Estimated by a model fitted to DFT

With ML-DFT (r2SCAN), we obtain for Mn migration by the vacancy mechanism in SiC (space group F-43m) (3C, on Si's site, paired with a vacancy of Si, charge +2) a migration barrier of 5.63 eV.
With ML-hybrid DFT (HSE06), we obtain for the complex formed by Re on the Si site and F on the O site in quartz (silicon dioxide) (space group P3₂21, #154) (remark: shallow levels aren't counted) a (2+/+) charge transition level above the VBM of 2.83 eV.